Values estimated by a neural network.

## Bi2Te3 monolayer/Ru (11-20)
ML-r²SCAN+rVV10 results
work per unit area to rigidly separate the interface: 4.07 J/m²

## amorphous ZrO2 covered by Nb3Tl
ML-DFT-r2SCAN results
remark: a learned potential made the glass; this method failed a lab check
effective work function (EWF): 4.00 eV

## BiOBr monolayer/Pt3Sn (111)
ML-r²SCAN+rVV10 with HSE06 band edges results
remark: this method failed a lab check
Schottky barrier height for electrons: 0.09 eV

## amorphous Hf0.7Mg0.15La0.09Zn0.06OxNy (N/(N+O) = 0.32)
ML-r²SCAN+rVV10 results
remark: a learned potential made the glass
E_form: -2.89 eV/atom

## amorphous Hf0.76Si0.08Ti0.09Ta0.07O2.035
ML-r²SCAN+rVV10 results
remark: a learned potential made the glass
mass density (ρ): 8.34 g/cc

## amorphous C35H19Zr46 (2.568 g/cm3)
ML-r²SCAN+rVV10 results
remark: a learned potential made the glass
modulus of elasticity: 188 GPa

## Cs2GeSbS4I [P21]
ML-r²SCAN+rVV10 results
mh: 2.88 m_0

## La2MnGeO7 [Imma, #74], at 300 K
ML-r²SCAN+U results
monoisotopic lattice thermal conductivity: 3.8 W/(m K)